Compound; Method; Remark; Result
LaSc0.5Y0.5O3/SrTi0.25Ge0.75O3 on NaSbO3(001); an ML model of a dielectric-dependent hybrid + SOC; this method failed a lab check; conduction-band offset (second layer minus the first layer) -2.23 eV
neodymium orthoferrite perovskite; ML-r²SCAN; -; high-frequency dielectric constant 5.80